Compound & Method & Remark & Electron barrier [eV] \\
\hline
4H-SiC channel with an a-In$_{0.9}$Al$_{0.1}$O$_{1.5}$ dielectric & ML-r2SCAN with hybrid band edges & a learned potential made the glass; this method failed a lab check & -1.85 \\
GaN channel with an a-Hf$_{0.7}$Ta$_{0.3}$O$_{2.15}$ dielectric & ML-r2SCAN with hybrid band edges & a learned potential made the glass; this method failed a lab check & 1.65 \\
GaN channel with an a-Sn$_{0.7}$Ge$_{0.3}$O$_{2}$ dielectric & ML-r2SCAN with hybrid band edges & a learned potential made the glass; this method failed a lab check & -0.88 \\
amorphous Y0.6Dy0.4O1.5 on Ge & ML-r2SCAN with hybrid band edges & a learned potential made the glass; this method failed a lab check; 4f levels left out & 2.47 \\
GaN channel with an a-NdScO$_{3}$ dielectric & ML-r2SCAN with hybrid band edges & a learned potential made the glass; this method failed a lab check; 4f levels left out & 1.57 \\
amorphous Ta0.7Ca0.3O1.25N0.53 on Si & ML-r2SCAN with hybrid band edges & a learned potential made the glass; this method failed a lab check & 0.59 \\
single-layer WS$_{2}$ channel with an a-Hf$_{2}$Y$_{2}$O$_{7}$ dielectric & ML-r2SCAN with hybrid band edges & a learned potential made the glass; this method failed a lab check & 2.72 \\
single-layer WS$_{2}$ channel with an a-Si$_{0.8}$La$_{0.2}$O$_{1.16}$N$_{0.5}$ dielectric & ML-r2SCAN with hybrid band edges & a learned potential made the glass; this method failed a lab check & 2.32 \\
single-layer MoTe$_{2}$ channel with an a-Hf$_{0.8}$Mg$_{0.2}$O$_{1.8}$ dielectric & ML-r2SCAN with hybrid band edges & a learned potential made the glass; this method failed a lab check & 2.09 \\
amorphous Hf0.8Ga0.2O1.9 on GaAs & ML-r2SCAN with hybrid band edges & a learned potential made the glass; this method failed a lab check & 1.85 \\
4H-SiC channel with an a-Hf$_{0.9}$Zn$_{0.1}$O$_{1.16}$N$_{0.5}$ dielectric & ML-r2SCAN with hybrid band edges & a learned potential made the glass; this method failed a lab check & 0.14 \\
4H-SiC channel with an a-Si$_{0.7}$Lu$_{0.3}$O$_{1.13}$N$_{0.48}$ dielectric & ML-r2SCAN with hybrid band edges & a learned potential made the glass; this method failed a lab check & 1.73 \\